Surrogate-model predictions (not first-principles results).

## Nb3Al3Tl3GeB3 (P2_1/m)
ML-r2SCAN results
small-sphere absorption in water over the 400–700 nm range: 11.3 μm²/μm³

## Mg2HfPd3 (P4/mmm)
ML-r2SCAN results
mean atomic volume: 16.7 Å³ per atom

## SrIr2GeAs (I4mm)
ML-r2SCAN results
DOS at EF: 0.344 per eV per atom

## HgSrO2 (R-3m), at 300 kelvin
ML-r2SCAN results
thermal-conductivity-weighted median phonon group velocity: 2.18 km/s

## HfCu3 (Pmmn)
ML-r2SCAN results
formation enthalpy with spin-orbit coupling: -0.14 eV/atom

## SrAl2B2 (I4/mmm)
ML-r2SCAN results
mean imaginary part of the interband dielectric function from 800 to 2500 nm: 12.7

## C5H2AgN5 (Pna21)
ML-HSE06 results
normal-incidence reflectance below the band gap: 0.082

## TiSrBi (I4/mmm)
ML-r2SCAN+rVV10 results
transverse sound velocity: 2.10 km/s

## ordered Zr0.4Ti0.6O2 (Pbca)
ML-r2SCAN results
highest polar LO phonon frequency: 841 cm^-1

## Mn3Cr2Te2P4O20 (P2_1)
ML-r2SCAN+U results
44 component of the elastic stiffness tensor in Voigt notation: 40.6 GPa

## Nd2ZnGe2 (P4/mbm)
ML-r2SCAN results
lowest bulk plasmon energy: 14.1 eV

## V3Cr2Pt (P4/mmm)
ML-r2SCAN results
product of electrical resistivity ρ and carrier mean free path λ: 13.0 ×10⁻¹⁶ Ω m²

## MnScCr2Se6 (R3)
ML-r2SCAN results
spin polarization at the Fermi level: 100 %

## HoCoIn (P-62m)
ML-r2SCAN results
mean sound speed: 2.29 km/s

## Ag4SnIrBr6F7 (P-1)
ML-r2SCAN shifted to the HSE06 gap results
theoretical maximum power conversion efficiency of a 0.5 μm thick solar cell from direct absorption: 25.3 %

## BaSrCdP2 (Cmc2_1)
ML-r2SCAN+rVV10 results
pressure derivative of the band gap: -16 meV/GPa

## GaSnF7 (R3)
ML-r2SCAN+U results
highest zone-center longitudinal optical phonon frequency: 681 cm^-1

## Mn2GeI6 (P-31m)
ML-r2SCAN+U results
hole effective mass along the c axis: 1.75 m₀

## Ba3Sr5TiNbAlV (I4mm)
ML-r2SCAN results
spin wave (SW) bandwidth WSW: 108 meV

## (0001)-oriented Ac2V6SnS13 surface (R-3), from the bulk band edges
ML-HSE06 results
electron affinity: 3.53 eV

## ThZr3Tc2N8 (Cmmm)
ML-PBEsol results
tensile modulus: 324 GPa

## RbTlGaAlS4 (C2/c), at 300 K
ML-r2SCAN results
thermal-conductivity-weighted median phonon group velocity: 1.47 km/s

## mercury ferrite (HgFe2O4) (Fd-3m)
ML-r2SCAN+U results
energetic preference for ferromagnetism over the lowest-lying alternative ordering: -20 meV per magnetic atom

## ZnCu3Se2SO (Im-3)
ML-r2SCAN results
vibrational free energy F_vib at T = 600 K: -144 meV per atom